Output of a DFT surrogate for materials that may not exist (not calculations):

We ran ML-DFT (r2SCAN) on a-GeO2-MgO (molar ratio 96:4) (remark: a learned potential made the glass) and found that its ε(0) is 5.92. When a-SiO2-TiO2-B2O3 (molar ratio 60.5:31.4:8.1) is calculated with ML-DFT (r2SCAN) (remark: a learned potential made the glass), the ε(0) is 6.16.